A fitted model's guesses for known or invented materials:

With ML-r²SCAN+U, we obtain for Ra2YNbCrCu2O10 (P-1) (at a temperature of 300 K) a four phonon percent of heat carrying phonons scattering of 8.6.
Calculations on CaMgScRh3 (C2/c) with ML-DFT-r2SCAN yield a sunlight absorbed by an opaque piece of 41.0 %.
Calculations on perovskite CaTcO3 with ML-r²SCAN and HSE06 yield a highest polar longitudinal frequency of 760 cm-1.
Calculations on Li4MnHfO6 (C2) with ML-r²SCAN+U yield a distance to the next valence band of its spin of 0.040 eV.
Calculations on GaAlS2 (C2/m) with ML-r²SCAN+rVV10 yield an elastic constant (C12) of 14 GPa.
With ML-r²SCAN+U, we obtain for MnEuH2Cl2 (P-1) a Curie Weiss temperature of -15 K.
Calculations on K3Nb3O6(ScO3)2 (P-62m) with ML-DFT-r2SCAN yield a gap slope with pressure of 16 meV/GPa.
With ML-DFT-r2SCAN, we obtain for Hf5ZrMo4 (Pnma) a states at Fermi level of 1.11 per eV per atom.
With ML-r²SCAN+rVV10, we obtain for Fm-3m TbAs(100) on Cmcm CrB(111), fit 4 a contact potential of -1.10 eV.
With ML-r²SCAN+rVV10 shifted to the HSE06 gap, we obtain for YBi15O24 (Pm) an onset of direct absorption at 10 per μm of 3.91 eV.
Calculations on V2IrB2 (Immm) with ML-DFT-r2SCAN yield a Curie Weiss temperature of 43 K.
With ML-DFT-r2SCAN, we obtain for KSrIrTaO6 (F-43m) a size of the spin polarisation at Fermi level of 90.6 %.
Calculations on BaGeS2 (Pmc21) with ML-DFT-r2SCAN yield a distance to the next valence band of 0.030 eV.
Calculations on Hf4SiC3 (P63/mmc) with ML-DFT-PBEsol yield a states at Fermi level of 0.258 per eV per atom.
Calculations on YFe2IrB2 (R-3m) with ML-DFT-r2SCAN yield a lead of parallel spins over the best other order of -27 meV per magnetic atom.
With ML-r²SCAN+U, we obtain for Mg7FeMo16O32 (C2) a Young's modulus of 131 GPa.